Neural-network predictions (not first-principles results):

Calculations on orthorhombic AuPt2 [Cmcm] with ML-DFT-r2SCAN yield a plasma frequency of 5.44 eV.
With ML-DFT-r2SCAN, we obtain for amorphous Hf42Si35B23 oxide (remark: a learned potential made the glass) a static dielectric constant ε0 of 8.5.